Estimated by a model fitted to DFT

P-6m2 LiPd(10-10) on P21/m Bi2In4S9(100) was studied in ML-r2SCAN+rVV10 (remark: this method failed a lab check: work of separation), where its ideal work of separation (W_sep) equals 1.16 J/m². Within ML-r2SCAN+rVV10, Pt₂Si₃(10-10) on top of monoclinic HfO₂(111) (remark: this method failed a lab check: work of separation) is found to have an ideal work of separation (W_sep) of 1.13 J/m². Within ML-r2SCAN+rVV10, Zn(0001) on top of YMg(110) is found to have an ideal work of separation (W_sep) of 2.01 J/m². Ia-3 In2O3(110) on P2/c ZnWO4(110) was studied in ML-r2SCAN+rVV10, where its ideal work of separation (W_sep) equals 1.59 J/m². Within ML-r2SCAN+rVV10, Mo(110) on top of hexagonal MoTe₂(0001) (remark: this method failed a lab check: work of separation) is found to have an ideal work of separation (W_sep) of 1.6 J/m². the Li₃PO₄(010)–Ti(0001) interface was studied in ML-r2SCAN+rVV10 (remark: this method failed a lab check: a work of adhesion's change between two substrates), where its separation work equals 0.97 J/m². MoN(10-10) on top of Cu₂ZnSnSe₄(001) was studied in ML-r2SCAN+rVV10 (remark: this method failed a lab check: work of separation), where its ideal work of separation (W_sep) equals 1.57 J/m². FePt(100) on top of NiSb(10-10) was studied in ML-r2SCAN+rVV10, where its ideal work of separation (W_sep) equals 2.56 J/m². ScGe(010) on top of MgF₂(110) was studied in ML-r2SCAN+rVV10 (remark: this method failed a lab check: work of separation), where its ideal work of separation (W_sep) equals 0.58 J/m². Within ML-r2SCAN+rVV10, Cmc21 Sr2Nb2O7(010) on Pm-3m TlBr(110) is found to have an ideal work of separation (W_sep) of 0.68 J/m². Pt₂Ge(10-10) on top of Ca₂GeO₄(100) was studied in ML-r2SCAN+rVV10 (remark: this method failed a lab check: work of separation), where its ideal work of separation (W_sep) equals 1.08 J/m². I4/mmm In(001) on P4/mmm TiAl(101) was studied in ML-r2SCAN+rVV10, where its ideal work of separation (W_sep) equals 2.06 J/m². Within ML-r2SCAN+rVV10, TiGa₃(001) on top of Ta₂B(101) is found to have an ideal work of separation (W_sep) of 4.02 J/m². Pb(100) on top of TiAl(001) was studied in ML-r2SCAN+rVV10, where its ideal work of separation (W_sep) equals 2.44 J/m². Within ML-r2SCAN+rVV10, the rutile-structured GeO₂(110)–La(001) interface (remark: this method failed a lab check: a work of adhesion's change between two substrates) is found to have a separation work of 2.62 J/m². Within ML-r2SCAN+rVV10, R-3m HgIn(10-14) on I4/mcm Ta2B(101) is found to have an ideal work of separation (W_sep) of 2.66 J/m². Within ML-r2SCAN+rVV10, Sr₂Nb₂O₇(010) on top of Ba₃As₁₄(010) is found to have an ideal work of separation (W_sep) of 0.37 J/m². Within ML-r2SCAN+rVV10, LaCuOS(102) on top of PtGeSe(010) is found to have an ideal work of separation (W_sep) of 0.62 J/m². Within ML-r2SCAN+rVV10, P42/mnm MoO2(101) on Ibam V6Si5(010) is found to have an ideal work of separation (W_sep) of 2.71 J/m². Within ML-r2SCAN+rVV10, P63/mcm Zr5Al3C(0001) on P-3m1 CaMg2Bi2(0001) (remark: this method failed a lab check: work of separation) is found to have an ideal work of separation (W_sep) of 2.46 J/m². Within ML-r2SCAN+rVV10, SrO(100) on top of IrAs₃(100) is found to have an ideal work of separation (W_sep) of 0.73 J/m². Cs(111) on top of Ta₂Ni(110) was studied in ML-r2SCAN+rVV10, where its ideal work of separation (W_sep) equals 0.88 J/m². Within ML-r2SCAN+rVV10, V₅Si₃(100) on top of Ta(110) is found to have an ideal work of separation (W_sep) of 4.58 J/m². Hf₅Te₄(110) on top of Er(10-10) was studied in ML-r2SCAN+rVV10, where its ideal work of separation (W_sep) equals 1.72 J/m².